A fitted model's guesses for known or invented materials:

When Cr on Ge's site in NiGeN2 (I-42d) is calculated with ML-r²SCAN with HSE06 band edges (remark: further charges may be stable), the transition level above valence band (+1/0) is 0.99 eV.
When TiNb₄Ga₂Ge₃N₇ (#6) is calculated with ML-r2SCAN, the formation energy is -0.87 eV per atom.
When Tl₂ZnO₂ (#198) is calculated with ML-HSE06, the predicted band gap is 2.20 eV.
When Si₃S₇ glass is calculated with ML-r²SCAN+rVV10 (remark: a learned potential made the glass), the density is 2.05 g/cm³.
When Ga₃Zn deposited on a-HfO₂ is calculated with ML-r2SCAN (remark: a learned potential made the glass), the unrelaxed work of separation is 0.85 J/m².
We ran ML-r²SCAN+rVV10 on the Zr₂InN(0001)/strontium oxide (100) interface (remark: this method failed a lab check) and found that its work of separation is 1.07 J/m².
When a neutral missing Zr atom in LaZr₃C₂N₂ (#166) (under zirconium-rich conditions) is calculated with ML-r2SCAN, the formation energy is 6.11 eV.
When interstitial Sc in YScTe₃Se (#2) is calculated with ML-r²SCAN+rVV10 with HSE06 band edges (remark: further charges may be stable), the transition level above valence band (+1/0) is 0.85 eV.